Estimated by a model fitted to DFT

ML-predicted hybrid DFT (HSE06) run on alpha-Al2O3, Sn–Zn complex (Sn_Al–Zn_Al) finished: binding energy (positive if they attract) (Sn_Al(+1) + Zn_Al(+1) → Sn_Al–Zn_Al(+2)) = -0.3 eV
ML-predicted hybrid DFT (HSE06) run on o-HfO2 [Pca21], Mg–Cr complex (Mg_Hf–Cr_i) finished: binding energy (positive if they attract) (Mg_Hf(-2) + Cr_i(0) → Mg_Hf–Cr_i(-2)) = 0.48 eV
estimated hybrid DFT (HSE06) run on Si, C–Mn complex (C_i–Mn_i) finished: binding energy (positive if they attract) (Fermi level at the conduction band's bottom) = 2.23 eV
estimated DFT (r2SCAN) run on SiC [P63mc], interstitial Ta (Ta_i) diffusion, 4H, 2+ charge state finished: migration barrier = 2.18 eV